Q: What does ML-r2SCAN with HSE06's shift give for amorphous germanium-silicon-tellurium-selenium (62 at.% Ge, 12 at.% Si, 13 at.% Te and 13 at.% Se) (remark: a learned potential made the glass; this method failed a lab check)?
A: The predicted Tauc gap is 0.5 eV.

Task: estimate the ML-r2SCAN with HSE06's shift result for a-Sc18.1K16.7P6Na5.6O53.5 (remark: a learned potential made the glass; this method failed a lab check).
Answer: predicted Tauc gap 5.1 eV

Q: What does ML-r2SCAN with HSE06's shift give for a-Ta14.4Si6.4Al6.1Ti5.1O68.1 (remark: a learned potential made the glass; this method failed a lab check)?
A: The predicted Tauc gap is 4.5 eV.

Task: estimate the ML-r2SCAN with HSE06's shift result for amorphous La61Ir24Y15 oxide (remark: a learned potential made the glass; this method failed a lab check).
Answer: predicted Tauc gap 3.7 eV